{"formula": "amorphous Zn51Ag34Te15 oxide", "xc": "ML-r2SCAN+rVV10", "remark": "a learned potential made the glass", "energy of formation [eV per atom]": -1.2}
{"formula": "Hf0.91Mg0.09O1.91 glass", "xc": "ML-r2SCAN+rVV10", "remark": "a learned potential made the glass", "energy of formation [eV per atom]": -3.7}
{"formula": "amorphous C29Si23Te15N33 at 2.934 g/cm³", "xc": "ML-r2SCAN+rVV10", "remark": "a learned potential made the glass", "energy of formation [eV per atom]": -0.3}
{"formula": "non-crystalline Ca0.62Fe0.24Si0.14", "xc": "ML-DFT (r2SCAN)", "remark": "a learned potential made the glass", "energy of formation [eV per atom]": 0.0}
{"formula": "Se0.44As0.34Ti0.22 glass", "xc": "ML-r2SCAN+rVV10", "remark": "a learned potential made the glass", "energy of formation [eV per atom]": -0.5}
{"formula": "Sn0.65Si0.35O2 glass", "xc": "ML-r2SCAN+rVV10", "remark": "a learned potential made the glass", "energy of formation [eV per atom]": -2.1}
{"formula": "N0.57Si0.38O0.05 glass (2.909 g/cc)", "xc": "ML-r2SCAN+rVV10", "remark": "a learned potential made the glass", "energy of formation [eV per atom]": -1.2}
{"formula": "Se0.42Sb0.38Te0.2 glass", "xc": "ML-r2SCAN+rVV10", "remark": "a learned potential made the glass", "energy of formation [eV per atom]": -0.1}
{"formula": "amorphous La70Ga28Cu2 oxide", "xc": "ML-r2SCAN+rVV10", "remark": "a learned potential made the glass", "energy of formation [eV per atom]": -3.2}
{"formula": "Sn0.59Ge0.17Si0.14In0.1O1.95 glass", "xc": "ML-r2SCAN+rVV10", "remark": "a learned potential made the glass", "energy of formation [eV per atom]": -1.9}
{"formula": "Te0.57B0.3P0.13O1.91 glass", "xc": "ML-r2SCAN+rVV10", "remark": "a learned potential made the glass", "energy of formation [eV per atom]": -1.6}
{"formula": "Ta0.57Ti0.38Bi0.05O2.26 glass", "xc": "ML-r2SCAN+rVV10", "remark": "a learned potential made the glass", "energy of formation [eV per atom]": -3.1}
{"formula": "Se0.36Sb0.28As0.24Ge0.12 glass", "xc": "ML-r2SCAN+rVV10", "remark": "a learned potential made the glass", "energy of formation [eV per atom]": 0.0}
{"formula": "non-crystalline Hf0.88Co0.12 (2.359 g/cc)", "xc": "ML-r2SCAN+rVV10", "remark": "a learned potential made the glass", "energy of formation [eV per atom]": 0.1}
{"formula": "amorphous Si79B21 oxynitride with 30% N", "xc": "ML-r2SCAN+rVV10", "remark": "a learned potential made the glass", "energy of formation [eV per atom]": -2.2}
{"formula": "C-Si-N glass (32 at.% Si and 31 at.% N, balance C, 2.550 g/cc)", "xc": "ML-r2SCAN+rVV10", "remark": "a learned potential made the glass", "energy of formation [eV per atom]": -0.2}
{"formula": "Zr0.64H0.25N0.11 glass (2.446 g/cc)", "xc": "ML-r2SCAN+rVV10", "remark": "a learned potential made the glass", "energy of formation [eV per atom]": -0.5}
{"formula": "Mg0.72La0.28O1.14 glass", "xc": "ML-r2SCAN+rVV10", "remark": "a learned potential made the glass", "energy of formation [eV per atom]": -3.1}
{"formula": "Sb0.36Ge0.34Se0.3 glass", "xc": "ML-r2SCAN+rVV10", "remark": "a learned potential made the glass", "energy of formation [eV per atom]": 0.0}
{"formula": "Zn0.67Hf0.26Si0.07O1.33 glass", "xc": "ML-r2SCAN+rVV10", "remark": "a learned potential made the glass", "energy of formation [eV per atom]": -2.4}
{"formula": "C0.52B0.48 glass (2.407 g/cc)", "xc": "ML-r2SCAN+rVV10", "remark": "a learned potential made the glass", "energy of formation [eV per atom]": 0.4}
{"formula": "Si0.73Zr0.16Ti0.11O2 glass", "xc": "ML-r2SCAN+rVV10", "remark": "a learned potential made the glass", "energy of formation [eV per atom]": -3.1}
{"formula": "lanthanum hafnium silicon oxynitride glass (Hf/(La+Hf+Si) = 0.37, Si/(La+Hf+Si) = 0.08, N/(N+O) = 0.5)", "xc": "ML-r2SCAN+rVV10", "remark": "a learned potential made the glass", "energy of formation [eV per atom]": -2.6}
{"formula": "Al0.49Zr0.32B0.19O1.66 glass", "xc": "ML-r2SCAN+rVV10", "remark": "a learned potential made the glass", "energy of formation [eV per atom]": -3.2}
{"formula": "Sr0.68Hf0.25Ge0.07O1.32 glass", "xc": "ML-r2SCAN+rVV10", "remark": "a learned potential made the glass", "energy of formation [eV per atom]": -3.2}
{"formula": "Te0.76S0.21Ge0.03 glass", "xc": "ML-r2SCAN+rVV10", "remark": "a learned potential made the glass", "energy of formation [eV per atom]": 0.1}
{"formula": "amorphous Ta26Si24P41B9", "xc": "ML-DFT (r2SCAN)", "remark": "a learned potential made the glass", "energy of formation [eV per atom]": -0.2}
{"formula": "amorphous Zr60Zn27Pb13 oxide", "xc": "ML-r2SCAN+rVV10", "remark": "a learned potential made the glass", "energy of formation [eV per atom]": -3.0}
{"formula": "Al0.72Te0.17Hf0.11O1.64 glass", "xc": "ML-r2SCAN+rVV10", "remark": "a learned potential made the glass", "energy of formation [eV per atom]": -2.9}
{"formula": "Sc0.48Hf0.41Y0.11O1.7 glass", "xc": "ML-r2SCAN+rVV10", "remark": "a learned potential made the glass", "energy of formation [eV per atom]": -3.8}
{"formula": "amorphous B52Si37H11 at 1.886 g/cm³", "xc": "ML-r2SCAN+rVV10", "remark": "a learned potential made the glass", "energy of formation [eV per atom]": 0.3}
{"formula": "Ge0.4Sb0.39S0.21 glass", "xc": "ML-r2SCAN+rVV10", "remark": "a learned potential made the glass", "energy of formation [eV per atom]": 0.0}